Estimates, from a fitted model

Columns: ML-estimated fundamental band gap [electron-volts]; ML-estimated thermal conductivity [W/(m K)]; ML-estimated bulk modulus [gigapascals]; ML-estimated microhardness [HV]; ML-estimated static relative permittivity
ZnAl4P4Se | 2.4 13.0 80 629 10
TlRbO2 | 2.4 2.34 80 233 12
Al0.32In7.68SbAs7 | 0.38 5.9 59 356 15
HgAgCuGeSe4 | 0.77 0.81 58 161 16
La4S3O4 (Amm2) | 2.7 3.09 90 483 18
TaSbCu0.7Ag0.3S3 | 1.0 1.01 50 301 24
Sr0.97Lu0.03IrO3 | 0.41 2.39 180 972 17
LuKSe2 | 3.3 2.95 42 173 11
InTe0.5S0.5 | 0.9 1.17 39 145 19
LiO0.06Cl0.94 | 8.5 2.61 36 46.3 11
GeI1.84F0.16 | 2.4 0.71 18 86 20
As5IO7 | 3.2 1.95 23 189 10
HgNa2Ge2Se6 | 2.2 0.63 23 136 12
Na0.25K0.75BaB5O9 | 4.4 2.50 37 599 6.3
ZnHg3(SeF2)2 | 2.3 0.69 48 129 15
ZnS0.27Se0.73 | 2.8 6.8 68 165 9
MgAl0.54Ga1.46H8 | 5.6 3.19 15 199 6.1
Ba3BP3 | 1.4 1.32 33 283 16
CaCu3Ti3.9Mo0.1O12 | 1.6 3.17 210 1058 130
Ir2Ge3Se3 | 0.74 11.4 130 651 20
Be0.96Mg0.04Te | 2.9 26.5 64 367 8
RbAgCl2 (Cmcm) | 4.1 0.54 23 22.0 7.9
HoAu3Nd4O12 (R32) | 2.2 1.86 140 756 16
Cu11Ge3As3O9 | 1.4 2.07 80 344 12
HgSnSrSe4 (Ama2) | 2.1 0.51 33 158 14
Pr3SO6Cl3 | 5.4 1.51 80 274 12
BrCu7Se5Si | 1.7 0.79 68 225 11
W4Bi2TaTb3O22 | 3.3 1.36 110 569 31
Ga4BiLiSe8 | 2.0 0.84 36 282 15
Ge2O17Sb2Sc2Sr5 | 4.3 2.21 150 808 16
EuB66 | 1.2 44.8 200 3198 11
Li2GeWO6 (R3) | 4.0 3.52 110 649 19